Neural-network predictions for materials that may not exist (not calculations):

At the ML-r2SCAN+rVV10 level, orthorhombic SrSnO3(001) with a cubic YH2(111) overlayer (remark: this method failed a lab check) shows an ideal work of separation of 2.52 J m-2.

At the ML-GGA-PBEsol level, Ho3AlO6 [R-3, rhombohedral] shows a static dielectric constant of 12.6.

At the ML-r2SCAN+rVV10 level, a neutral vacancy on the Zn sublattice in Zn6Te5S [P-1, triclinic] (Zn-rich) shows a formation enthalpy of 2.24 eV.

According to ML-HSE, the (21-1) surface of double perovskite Sr2NdBiO6 (from the bulk band edges) (remark: 4f levels left out) has a VBM depth below vacuum of 6.77 eV.